Neural-network predictions for materials that may not exist.

Compound  Symmetry  Method  Remark  Result
Zr5V3  P4/mmm, no. 123  ML-DFT (r2SCAN)  -  bulk modulus B 95 GPa
I4/mcm Zr2Si(001) on F-43m InP(100), fit 2  -  ML-r²SCAN+rVV10  this method failed a lab check  work of separation 3.47 J/m2